None of the values below was calculated or measured; each is a machine-learned estimate of what the named method would yield. Some random noise has been added.

Entry for the N_{O}-P_{O} complex in ceria (CeO2): ML-HSE complex binding energy for neutral pair from neutral constituents (isolated defects minus complex) = 1.48 eV.
ML-r²SCAN predicts the relaxed work of separation (impurity left on the energetically preferred surface) for the W (110)/Nb2O5 (111) interface after the addition of a sheet density of 7.9e14 fluorine atoms per cm² (remark: not checked against measurements) to be 0.4 J/m^2.
Entry for NiAl (110) on LaAlO3 (10-10) with hydrogen at a coverage of 0.25 ML where the two meet (remark: this method failed a lab check: a work of adhesion's change between two substrates): ML-r2SCAN+rVV10 relaxed film-substrate work of separation = 0.95 J/m^2.
In this work, the interfacial dopant segregation energy for the Ag_i defect at the plane of contact between PtGe2 (CaCl2 type) and Ge (111) (remark: an idealized interface) at the ML-r²SCAN level is -1.5 eV.
Question: For the Au (111)/La2O3 (0001) stack with 9.6 nitrogen atoms per square nanometre between the layers (remark: this method failed a lab check: a work of adhesion's change between two substrates), what is the work of separation (relaxed, with the impurity staying on whichever surface gives the lower energy) in ML-r2SCAN+rVV10? Answer: 0.3 J/m^2.
Method: ML-HSE; property: binding energy (positive if they attract) (between neutral defects); structure: a ruthenium-on-germanium substitution complexed with an interstitial ruthenium atom in quartz-type germanium dioxide; value: 4.5 eV.
Within ML-HSE, the interstitial trapping energy for silicon containing an interstitial oxygen atom attached to a vacancy with two Mg on neighbouring lattice sites (remark: all defects neutral) comes to 2.0 eV.
Turning to In on Zr's site next to interstitial Cu in ZrSiO4 (I41/amd), the ML-HSE binding energy (positive if they attract) (between neutral defects) amounts to about 5.4 eV.
